# Machine-learning estimates for real and hypothetical materials (not calculations)

Formula & Space group & Method & Result \\
\hline
Rb2Be3Se4 & Ibam & ML-HSE06 & estimated band gap with spin-orbit coupling 3.79 eV \\
Ir$_2$Au$_2$Mg$_3$ & Cmmm, #65 & ML-r2SCAN & highest plasma frequency 6.30 eV \\